1. Be$_{2}$Ag$_{2}$CoO$_{2}$S$_{2}$ (No. 139): ML-r²SCAN hole mass (in the ab plane) 0.92 m_e
2. Sc$_{2}$TeO$_{6}$ (No. 148): ML-r²SCAN hole mass (in the ab plane) 4.3 m_e
3. Si$_{2}$TaO$_{6}$ (No. 136): ML-r²SCAN hole mass (in the ab plane) 3.8 m_e
4. BiMgO3 (R3): ML-r2SCAN+U hole mass (in the ab plane) 4.5 m_e
5. BeCaSi2As4 (I-4): ML-r²SCAN hole mass (in the ab plane) 0.48 m_e
6. Y$_{2}$WO$_{6}$ (No. 136): ML-r²SCAN hole mass (in the ab plane) 2.10 m_e
7. ZrAg$_{4}$PdCl$_{10}$F$_{2}$ (No. 189): ML-r2SCAN+rVV10 hole mass (in the ab plane) 2.99 m_e
8. RbCuO (No. 139): ML-r²SCAN hole mass (in the ab plane) 8.6 m_e
9. CsK$_{2}$Cd$_{2}$Cl$_{7}$ (No. 139): ML-r2SCAN+rVV10 hole mass (in the ab plane) 1.22 m_e
10. Cs2SeBr4Cl2 (I4/mmm): ML-r2SCAN+rVV10 hole mass (in the ab plane) 1.34 m_e
11. Na$_{2}$CsSr$_{2}$F$_{7}$ (No. 113): ML-r²SCAN hole mass (in the ab plane) 10.5 m_e
12. KLi(OH)2 (I4/mcm): ML-r²SCAN hole mass (in the ab plane) 4.7 m_e
13. MgCoF$_{4}$ (No. 121): ML-r2SCAN+U hole mass (in the ab plane) 17.6 m_e
14. SrZnOSe (No. 156): ML-r²SCAN hole mass (in the ab plane) 0.74 m_e
15. BaGa(BO$_{3}$)F$_{2}$ (No. 190): ML-r²SCAN hole mass (in the ab plane) 5.9 m_e
16. TlGaO$_{3}$ (No. 99): ML-r²SCAN hole mass (in the ab plane) 1.25 m_e
17. KV$_{3}$O$_{8}$ (No. 164): ML-r²SCAN hole mass (in the ab plane) 2.38 m_e
18. SrNb2O6 (P-31m): ML-r²SCAN hole mass (in the ab plane) 2.86 m_e
19. CaCu$_{2}$O$_{2}$ (No. 141): ML-r²SCAN hole mass (in the ab plane) 1.21 m_e
20. ordered Na$_{0.25}$Li$_{0.75}$Br (No. 121): ML-r2SCAN+rVV10 hole mass (in the ab plane) 2.67 m_e
21. Cs$_{2}$NaLa$_{3}$F$_{12}$ (No. 166): ML-r²SCAN hole mass (in the ab plane) 14.3 m_e
22. MgHgZn$_{2}$Te$_{4}$ (No. 121): ML-r²SCAN hole mass (in the ab plane) 0.56 m_e
23. Rb$_{2}$TlZn$_{2}$F$_{7}$ (No. 139): ML-r²SCAN hole mass (in the ab plane) 1.18 m_e
24. Cs3O(BrO2) (I4cm): ML-r²SCAN hole mass (in the ab plane) 6.9 m_e